ML-r²SCAN gives NbMoON in P3m1 a plasma frequency of 2.98 eV.